Estimates, from a fitted model

compound | ML-estimated average volume per atom [Å^3]
Cs3Sb11H9N3, 24
C2S7Br6, 27
RbVPbO4, 18.2
AgCoBAs2HO9, 11.5
Ag6AlSb3, 20
Li2BiNi, 15.7
SmMgBi, 27
LaSiPd (Pnma), 21
Nd2Ge6H16C4N4O15, 10.7
Ca2SiHg2GeSe8, 26
LiTi4Eu2O10F, 11.8
SrDyAgS3, 23
FeH7PC2O3Br, 11.4
NaNb0.95Hf0.05O2F, 12.4
Nd4Co2GaGe4, 21
Rb5Mo8PH6S32, 23
KTa3In10Ir2, 22
Cu2B2O5, 10.2
Fe2Si2Tb, 15.4
SF, 19.6
K4Ga2Au7, 25
SmCu2Si2, 16.1
S6Br2O11, 18.4
Li2CdGeSe4 (#31), 24
CoSbSe4, 22
VCrS4, 17.4
Hf0.91Y0.09O1.909, 11.6
Li4Zn2SiGe3, 16.6
La3GeCl3, 30
CsAuBr4, 36
Rb2Al2Ga2O7, 15.1
K0.4Na0.6LuO2, 14.0